Surrogate-model predictions

Pt3Si(10-1) (C2/m)/TbMg(100) (Pm-3m) was studied in ML-predicted r2SCAN+rVV10, where its work of interfacial separation equals 4.03 J/m^2.
NbRh3(110) (Pm-3m)/Nb2Se(100) (C2/m) was studied in ML-predicted r2SCAN+rVV10, where its work of interfacial separation equals 3.24 J/m^2.
Pmmn Ag3Sn(001) on Cmcm ScGe(010) was studied in ML-predicted r2SCAN+rVV10, where its work of interfacial separation equals 1.55 J/m^2.
NbPd3(112) (I4/mmm)/NbGe2(0001) (P6_222) was studied in ML-predicted r2SCAN+rVV10, where its work of interfacial separation equals 3.84 J/m^2.
Within ML-predicted r2SCAN+rVV10, LaGa2(10-11) (P6/mmm)/ThRh3(100) (Pm-3m) is found to have a work of interfacial separation of 3.9 J/m^2.
Within ML-predicted r2SCAN+rVV10, ThTe(110) (Pm-3m)/InSb(110) (F-43m) (remark: this method failed a lab check: work of separation) is found to have a work of interfacial separation of 1.08 J/m^2.
MoSi2(101) (I4/mmm)/Pd7Se4(010) (P2_12_12) was studied in ML-predicted r2SCAN+rVV10, where its work of interfacial separation equals 2.78 J/m^2.
Within ML-predicted r2SCAN+rVV10, Pd3Sn(111) (Pm-3m)/Fe(100) (Im-3m) is found to have a work of interfacial separation of 3.2 J/m^2.
NiSi(001) (Pnma)/Ge(111) (Fd-3m) was studied in ML-predicted r2SCAN+rVV10 (remark: this method failed a lab check: work of separation), where its work of interfacial separation equals 2.03 J/m^2.
Within ML-predicted r2SCAN+rVV10, TaAs2(10-1) (C2/m)/Cu2CdSiTe4(001) (I-42m) (remark: this method failed a lab check: work of separation) is found to have a work of interfacial separation of 0.61 J/m^2.
Within ML-predicted r2SCAN+rVV10, Fe(110) (Im-3m)/Cu2O(110) (Pn-3m) (remark: this method failed a lab check: work of separation) is found to have a work of interfacial separation of 2.21 J/m^2.
Im-3m Cs(110) on Fm-3m Pt(110) was studied in ML-predicted r2SCAN+rVV10, where its work of interfacial separation equals 1.45 J/m^2.
Within ML-predicted r2SCAN+rVV10, Ti2O(0001) (P-3m1)/ZrTe(11-20) (P-6m2) is found to have a work of interfacial separation of 2.84 J/m^2.
CaSO4(010) (Cmcm)/Bi12SiO20(100) (I23) was studied in ML-predicted r2SCAN+rVV10, where its work of interfacial separation equals 0.51 J/m^2.
Within ML-predicted r2SCAN+rVV10, CoSn2(100) (I4/mcm)/NaScO2(10-14) (R-3m) (remark: this method failed a lab check: work of separation) is found to have a work of interfacial separation of 0.55 J/m^2.
Fm-3m Au(100) on Pm-3m RbMnF3(100) was studied in ML-predicted r2SCAN+rVV10 (remark: this method failed a lab check: work of separation), where its work of interfacial separation equals 0.68 J/m^2.